Machine-learning estimates for possibly hypothetical materials (not first-principles results):

formula, symmetry, system, functional, remark, result
Bi2In4N3Nb2O7, "P4/mmm, tetragonal", -, ML-r2SCAN+rVV10, -, formation energy -1.4 eV/atom
P-6m2 ZrTe(10-10) on I4/mmm Ba2HfS4(001), -, -, ML-r2SCAN+rVV10 with HSE06 band edges, this method failed a lab check, electron Schottky barrier 0.6 eV
Al3GaO6, "P-1, triclinic", nitrogen substitutional on oxygen (N(O)), ML-r2SCAN with HSE06 band edges, further charges may be stable, ε(-/0) − Ev 3.1 eV
crystalline PtWC2 on amorphous ZrO2, -, -, ML-r2SCAN, a learned potential made the glass; this method failed a lab check, effective work function (EWF) 4.4 eV
N2NdSc, "R-3m, rhombohedral", -, ML-r2SCAN+rVV10, -, bulk modulus K 177 GPa
Al(111) (Fm-3m)/TmOI(001) (P4/nmm) stack, -, -, ML-r2SCAN+rVV10, this method failed a lab check, separation work 0.3 J/m^2
TiN(001)/LiGaO2(100) (β-NaFeO2 type) interface, -, -, ML-r2SCAN+rVV10, this method failed a lab check, ideal work of separation (W_sep) 2.0 J/m^2
glassy germanium zirconium zinc hafnium oxide (Ge0.62Zr0.16Zn0.13Hf0.09O1.87), -, -, ML-r2SCAN+rVV10, a learned potential made the glass, Young modulus 81 GPa
"glassy Ge-Se-Te-Sb (30 at.% Se, 27 at.% Te and 13 at.% Sb, balance Ge)", -, -, ML-r2SCAN, a learned potential made the glass, dielectric constant κ (static) 25
amorphous As23Te77, -, -, an ML model of a learned potential, -, mass density (ρ) 5.6 g/cc
Cs3SrV4Cd12, Pm, -, ML-r2SCAN, -, bulk modulus K 25 GPa
Al2CaSe4, "Cccm, orthorhombic", -, ML-r2SCAN+rVV10, -, effective mass (holes) 0.8 mₑ
MnO6Sc2Zn(111) surface, "P21/c, monoclinic", -, ML-r2SCAN+U, -, VBM depth below vacuum 6.6 eV
Ag5Cr8Ga4RbSe21, "P-6, hexagonal", -, ML-r2SCAN, -, formation energy -0.7 eV/atom
glassy yttrium tungsten boron aluminum oxide (Y0.4W0.32B0.18Al0.1O1.98), -, -, ML-r2SCAN+rVV10, a learned potential made the glass, mass density (ρ) 5.3 g/cc
AlFHKO14Sn3Zn6, "P-1, triclinic", -, ML-r2SCAN, -, bulk modulus K 72 GPa
NiY6Zn5(010) surface, "Cmmm, orthorhombic", -, ML-r2SCAN, -, surface energy γ 1.2 J/m^2
glassy Ga3C2 (mass density 2.384 g cm⁻³), -, -, ML-r2SCAN, a learned potential made the glass, dielectric constant κ (static) 17
"glassy Sb-S (42 at.% S, balance Sb)", -, -, ML-r2SCAN with HSE06's shift, a learned potential made the glass; this method failed a lab check, predicted Tauc gap energy ET 0.7 eV
SZn, "F-43m, cubic", sulfur antisite on the zinc site (S(Zn)), ML-r2SCAN+rVV10 with HSE06 band edges, further charges may be stable, ε(0/+) − Ev 0.7 eV
YSc3O6, Ia-3, Mg on Y's site, "an ML model of the study of a defect (r2SCAN, against HSE06's band edges)", further charges may be stable, ΔEf of the defect at midgap under optimal growth conditions for its formation 0.0 eV
HfNi2O6Sn, "Pna21, orthorhombic", -, ML-r2SCAN+U+rVV10, -, predicted E_gap 2.9 eV
In0.6875Al0.3125As/Al0.75Ga0.25As0.5625P0.4375 on InAs(110), -, -, ML-HSE06 with spin–orbit coupling, this method failed a lab check, conduction-band edge of Al0.75Ga0.25As0.5625P0.4375 above that of In0.6875Al0.3125As 0.2 eV
"TbHg(111) (Pm-3m)/PbClF(001) (P4/nmm) interface, coincidence cell 2", -, -, ML-r2SCAN+rVV10 with HSE06 band edges, this method failed a lab check; 4f levels left out, electron Schottky barrier 0.4 eV